* HfSn on amorphous ZrO2: ML-DFT-r2SCAN (remark: a learned potential made the glass; this method failed a lab check) effective work function of the metal on the dielectric 3.7 eV
* K2Mg3Te2S4 in P1: ML-r2SCAN and r2SCAN+rVV10 high-frequency relative permittivity 4.7
* iron iodine boracite in R3c, boron vacancy hopping, ion charge: 1, path: the easiest: ML-r2SCAN on a learned potential's paths diffusion barrier 2.5 eV
* NbB2/Ga2AsSb(110) stack: ML-DFT-r2SCAN interfacial energy 1.3 J/m²
* S4Au2O15 in P1: ML-DFT-HSE06 high-frequency relative permittivity 3.0
* MoTa/a-ZrO2 gate stack, interfacial oxygen 7 nm⁻²: ML-DFT-r2SCAN (remark: a learned potential made the glass) unrelaxed work of adhesion 3.0 J/m²
* Li2Ag6Al in P4_2/mnm, (110) facet: ML-DFT-r2SCAN vacuum work function 3.8 eV
* MgBeAl2Si2N6 in P2_12_12_1: ML-DFT-r2SCAN bulk modulus B_0 204 GPa